Within ML-r2SCAN meta-GGA, Sr6CoRu (R-3) is found to have an elastic constant (C12) of 12 GPa.
C8H7NaIN3 (P-1) was studied in ML-r²SCAN+rVV10, where its elastic constant (C12) equals 8 GPa.